Neural-network predictions for known or invented materials.

compound; space group; case; functional; result
Ga2CaAs2; R-3m; at 300 K; ML-r2SCAN; k_L (no isotope scattering) 8 W/m·K
SrBiO2I; Cmcm; at 300 K; ML-r2SCAN; k_L (no isotope scattering) 3.0 W/m·K
Ir3SnRh4CuAl4Te3Se8; R3; temperature: 300; ML-r2SCAN+rVV10; directionally averaged lattice thermal conductivity κ_l at 300 K for a monoisotopic composition (Peierls–Boltzmann equation, r2SCAN) 3 W/m·K
ScAsS3; R3m; -; ML-r2SCAN+rVV10; directionally averaged lattice thermal conductivity κ_l at 300 K for a monoisotopic composition (Peierls–Boltzmann equation, r2SCAN) 4 W/m·K
VLi4O4Br; Cc; -; ML-r2SCAN; directionally averaged lattice thermal conductivity κ_l at 300 K for a monoisotopic composition (Peierls–Boltzmann equation, r2SCAN) 3.0 W/m·K
Nb3FeBa2K2O12; R3m; at 300 K; ML-r2SCAN+U; k_L (no isotope scattering) 4 W/m·K
Na3ScSb2Se6; C2/m; temperature: 300; ML-r2SCAN+rVV10; directionally averaged lattice thermal conductivity κ_l at 300 K for a monoisotopic composition (Peierls–Boltzmann equation, r2SCAN) 1.3 W/m·K
Y3NO3; Pnma; at 300 K; ML-r2SCAN; k_L (no isotope scattering) 7 W/m·K
MoYN3; P2_1/m; at 300 K; ML-r2SCAN; k_L (no isotope scattering) 11 W/m·K
CaSe2; C2/c; at 300 K; ML-r2SCAN+rVV10; k_L (no isotope scattering) 3.2 W/m·K
HgCeF6; Fm-3m; at 300 K; ML-r2SCAN; k_L (no isotope scattering) 1.5 W/m·K
Co4Cu8Sn3PbS16; P1; -; ML-r2SCAN; directionally averaged lattice thermal conductivity κ_l at 300 K for a monoisotopic composition (Peierls–Boltzmann equation, r2SCAN) 2.4 W/m·K
Cs4Ag2Ge6BiSb; P-1; at 300 K; ML-r2SCAN; k_L (no isotope scattering) 0.27 W/m·K
ordered CdTe1.25Se1.75Mo0.25W0.75; P-1; at 300 K; ML-r2SCAN; k_L (no isotope scattering) 4 W/m·K
Sn2Au3Ge3P6; P-1; at 300 K; ML-r2SCAN; k_L (no isotope scattering) 0.7 W/m·K
V3AgO8; P-3m1; at 300 K; ML-r2SCAN; k_L (no isotope scattering) 2.5 W/m·K
BAlO3; C2/m; at 300 K; ML-r2SCAN; k_L (no isotope scattering) 43 W/m·K
Ru2BaO6; P-31m; at 300 K; ML-r2SCAN; k_L (no isotope scattering) 6 W/m·K
La2SSe2; I-4m2; at 300 K; ML-r2SCAN+rVV10; k_L (no isotope scattering) 2.6 W/m·K
K2VMo7S16; P-42m; at 300 K; ML-r2SCAN; k_L (no isotope scattering) 2.4 W/m·K
NaNdO2; I41/amd; -; ML-r2SCAN; directionally averaged lattice thermal conductivity κ_l at 300 K for a monoisotopic composition (Peierls–Boltzmann equation, r2SCAN) 5 W/m·K
Na4Si2GeS7; Cmce; at 300 K; ML-r2SCAN; k_L (no isotope scattering) 0.9 W/m·K
ScAsO4; Cmmm; at 300 K; ML-r2SCAN; k_L (no isotope scattering) 22 W/m·K
Zn2InO2N; P63mc; temperature: 300; ML-r2SCAN; directionally averaged lattice thermal conductivity κ_l at 300 K for a monoisotopic composition (Peierls–Boltzmann equation, r2SCAN) 36 W/m·K